Machine-learning estimates, not calculations

## zinc-blende AlAs, complex of a Ba substitutional on Al and a Mg substitutional on Al (BaAl–MgAl)
estimated DFT-HSE06 results
pair binding energy (> 0 is attractive) for EF at midgap: -0.16 eV

## monoclinic HfO2 (space group P21/c), C on Hf's site next to interstitial Cr
ML-predicted DFT-HSE06 results
remark: shallow levels aren't counted
(+/0) donor level above the valence band: 3.32 eV

## low quartz (SiO2), complex of a Ge substitutional on Si and C in an interstitial position (Ge_Si–C_i)
ML-predicted DFT-HSE06 results
pair binding energy (> 0 is attractive) for (Ge_Si-C_i) (q = +1) from Ge_Si (q = 0) + C_i (q = +1): 0.28 eV

## BN (space group F-43m), complex of an As substitutional on N and a Be substitutional on B (AsN–BeB)
ML-estimated DFT-HSE06 results
pair binding energy (> 0 is attractive) for EF at the VBM: 2.44 eV

## sapphire (Al2O3), complex of a Hf substitutional on Al and Cu in an interstitial position (Hf_Al–Cu_i)
ML-DFT-HSE06 results
remark: shallow levels aren't counted
(-/2-) double acceptor level below the conduction band: 0.39 eV

## zinc-blende GaAs (space group F-43m), complex of As on the Ga site and a Ni substitutional on Ga (AsGa–NiGa)
ML-estimated DFT-HSE06 results
pair binding energy (> 0 is attractive) for (As_Ga-Ni_Ga) (q = 0) from As_Ga (q = +1) + Ni_Ga (q = -1): 0.28 eV

## monoclinic ZrO2 (space group P21/c), complex of a Sc substitutional on Zr and a Te substitutional on O (ScZr–TeO)
surrogate DFT-HSE06 results
pair binding energy (> 0 is attractive) for (Sc_Zr-Te_O) (q = -1) from Sc_Zr (q = -1) + Te_O (q = 0): 0.43 eV

## ordered Hf0.5Zr0.5O2 (space group Pc), complex of a Br substitutional on O and a Cu substitutional on Zr (BrO–CuZr), chemically ordered alloy
ML-DFT-HSE06 results
remark: shallow levels aren't counted
(3+/2+) triple donor level above the valence band: 0.65 eV

## 4H-SiC (space group P63mc), complex of a P substitutional on Si and a Pt substitutional on C (PSi–PtC)
surrogate DFT-HSE06 results
remark: shallow levels aren't counted
(+/0) donor level above the valence band: 1.71 eV

## α-SnO, complex of an As substitutional on O and an In substitutional on Sn (AsO–InSn)
estimated DFT-HSE06 results
pair binding energy (> 0 is attractive) for (As_O-In_Sn) (q = 0) from As_O (q = -1) + In_Sn (q = -1) + 2 h⁺: 0.48 eV

## bixbyite In2O3, complex of a Te substitutional on O and C in an interstitial position (Te_O–C_i)
ML-DFT-HSE06 results
remark: shallow levels aren't counted
(6+/4+) transition level above the valence band: 0.29 eV

## Sc2O3 (space group Ia-3), interstitial F (F_i) diffusion, bixbyite, 1+ charge state
ML-DFT-r2SCAN results
migration barrier: 2.19 eV